AgLi2Sr3As3 [P6_3/mmc], (10-12) face / ML-r2SCAN meta-GGA / surface energy γ: 0.79 J m⁻²
SnGa2Te4 [I4], neutral V_Te, tellurium chemical potential at its upper limit / ML-r²SCAN+rVV10 / E_f: 1.81 eV
MnRuB2O6 [R-3] / ML-r²SCAN+U / ΔH_f: -2.13 eV atom⁻¹
FeK2Te2 [C2/m] / ML-HSEsol / estimated bandgap energy: 2.22 eV
Rb2Sr2CuSiAs3 [P2/m] / ML-r2SCAN meta-GGA / effective mass (holes): 1.01 mₑ
Ga2Hf6Ba7CN10 [Fm-3m] / ML-r2SCAN meta-GGA / estimated bandgap energy: 0.00 eV
GaHgLu [C2/m], (001) face / ML-r2SCAN meta-GGA / surface energy γ: 0.98 J m⁻²
Fm-3m Au(111) on I4mm BaSrTi2O6(100) [perovskite (110)] / ML-r²SCAN+rVV10 with HSE06 band edges (remark: this method failed a lab check) / Schottky barrier Φ_n: 0.46 eV
ZnPdFe2 [R32], (10-14) face / ML-r2SCAN meta-GGA / OH adsorption energy (r2SCAN): -0.92 eV
CuSr2AsN [P1] / ML-r²SCAN+rVV10 / ΔH_f: -0.83 eV atom⁻¹
MgSc2S4(100) covered by ZrN(100) / ML-r²SCAN+rVV10 with HSE06 band edges (remark: this method failed a lab check) / Schottky barrier Φ_n: 0.33 eV
Cu2Ni9Rh [P4/mmm] / ML-r2SCAN meta-GGA / plasma energy ħω_p: 5.34 eV